# Properties predicted by machine learning for real and hypothetical materials (not calculations)

LaMg2GaPd4 [R-3m] | ML-r²SCAN | DOS at E_F: 0.465 per eV per atom
MgMnP2 [P4/nmm] | ML-r²SCAN | DOS at E_F: 0.259 per eV per atom
Ca₈SnN₉ [I4/mmm, #139] | ML-r²SCAN | DOS at E_F: 0.346 per eV per atom
Ca₂SnGe₂ [P4/mbm, #127] | ML-r²SCAN+rVV10 | DOS at E_F: 0.368 per eV per atom
Sr₃Rh₃N₅ [P1̄, #2] | ML-r²SCAN | DOS at E_F: 0.362 per eV per atom
MgInPd₆ [P4/mmm, #123] | ML-r²SCAN | DOS at E_F: 0.84 per eV per atom
CrIn₃Sb₃ [P1̄, #2] | ML-r²SCAN+rVV10 | DOS at E_F: 0.322 per eV per atom
PuZnGeSn [Pmmm, #47] | ML-r²SCAN | DOS at E_F: 0.62 per eV per atom
Th₃NiP₃ [C222₁, #20] | ML-r²SCAN | DOS at E_F: 0.561 per eV per atom
Ca₃Au₂Pb₃ [P6̄2m, #189] | ML-r²SCAN | DOS at E_F: 0.423 per eV per atom
Cr₆As₅ [C2/m, #12] | ML-PBEsol | DOS at E_F: 0.67 per eV per atom
FeRuPd₂ [I4/mmm, #139] | ML-r²SCAN | DOS at E_F: 0.72 per eV per atom